These calculated values have been blurred a little, so none is exact.

For the pairing energy (positive means attraction) for Fermi energy at the conduction band edge for a missing As atom adjacent to a H interstitial in zinc-blende gallium arsenide (F-43m) (remark: v_As–H_i(-2) can rearrange into a lower defect; v_As–H_i can rearrange into a lower defect; v_As can rearrange into a lower defect), the approximate HSE value is about 1.51 eV.
What does approximate HSE give for the pairing energy (positive means attraction) for Fermi energy at the conduction band edge of a H interstitial adjacent to a H interstitial in beta-silicon carbide? 0.7 eV.
Evaluating the pairing energy (positive means attraction) for Fermi energy at the valence band edge for a C atom occupying a N lattice site adjacent to a missing Ga atom in alpha-gallium nitride (remark: C_N–v_Ga(+4) can rearrange into a lower defect; C_N–v_Ga can rearrange into a lower defect; the host may rearrange around C_N(+3)) with approximate HSE gives about 6.03 eV.
Property: pairing energy (positive means attraction) for C_O⁺⁴ + Fe_Ga⁺¹ → (C_O-Fe_Ga)⁺⁵; system: a C atom occupying an O lattice site adjacent to a Fe atom occupying a Ga lattice site in monoclinic gallium(III) oxide (remark: the host may rearrange around C_O–Fe_Ga(+5); C_O–Fe_Ga(+5) may not be converged); approximate r²SCAN value: 0.3 eV.
Approximate HSE | a Li atom occupying a Zn lattice site adjacent to a Li atom occupying a Zn lattice site in cubic zinc selenide | pairing energy (positive means attraction) for Li_Zn⁻¹ + Li_Zn⁻¹ + 2 h⁺ → (Li_Zn-Li_Zn)⁰ | 0.85 eV
For a system consisting of a C atom occupying an O lattice site adjacent to a Mg atom occupying a Ga lattice site in beta-gallium(III) oxide (C2/m), the approximate r²SCAN pairing energy (positive means attraction) for C_O⁺³ + Mg_Ga⁻¹ → (C_O-Mg_Ga)⁺² is 1.22 eV.
Within approximate r²SCAN, the pairing energy (positive means attraction) for Hᵢ⁺¹ + Oᵢ⁰ → (Hᵢ-Oᵢ)⁺¹ for a H interstitial adjacent to an O interstitial in 4H-silicon carbide comes to about 2.05 eV.
For a system consisting of a substitutional N impurity adjacent to a substitutional S impurity in c-silicon, the approximate HSE pairing energy (positive means attraction) for Fermi energy at mid-gap is about 2.69 eV.
The approximate HSE functional places the pairing energy (positive means attraction) for As_Ge⁺¹ + N_O⁻¹ → (As_Ge-N_O)⁰ for an As atom occupying a Ge lattice site adjacent to a N atom occupying an O lattice site in rutile germania (P4₂/mnm) at 0.95 eV.
Our approximate HSE estimate of the pairing energy (positive means attraction) for Fermi level at the host's own trapped hole's level for a Si atom occupying a Hf lattice site adjacent to a Sr atom occupying a Hf lattice site in hafnia (Pca2₁) (remark: the host may rearrange around Si_Hf–Sr_Hf(0); the host may rearrange around Sr_Hf(+2)) is 0.24 eV.
For the pairing energy (positive means attraction) for Lu_Hf⁻¹ + Ti_Hf⁰ → (Lu_Hf-Ti_Hf)⁻¹ for a Lu atom occupying a Hf lattice site adjacent to a Ti atom occupying a Hf lattice site in m-hafnia, the approximate PBE0 value is about 0.26 eV.
Note on a Hf atom occupying a Si lattice site adjacent to a Mg atom occupying a Si lattice site in quartz (silica) (P3₂21): pairing energy (positive means attraction) for Hf_Si⁰ + Mg_Si⁻¹ → (Hf_Si-Mg_Si)⁻¹ with approximate PBE0 is 0.63 eV.
In approximate PBE0, the pairing energy (positive means attraction) for S_O⁺⁴ + Sr_Hf⁻² → (S_O-Sr_Hf)⁺² associated with a S atom occupying an O lattice site adjacent to a Sr atom occupying a Hf lattice site in monoclinic hafnia (P2₁/c) is 2.43 eV.
